BeAl<sub>2</sub>Se<sub>4</sub> (space group P-42m, tetragonal) by ML-r2SCAN+rVV10 → transverse sound speed 2.88 km/s
Hf<sub>4</sub>TiNb<sub>3</sub>N<sub>8</sub> (space group R-3m, rhombohedral) by ML-r²SCAN → lowest plasmon 7.2 eV
CaSc<sub>4</sub>Ni<sub>5</sub> (space group P4/mmm, tetragonal) by ML-r²SCAN → size of the spin polarisation at Fermi level 3.1 %
Co<sub>4</sub>CuGa<sub>3</sub> (space group R-3m, rhombohedral) by ML-r²SCAN → daylight through a 10 nm film 28.0 %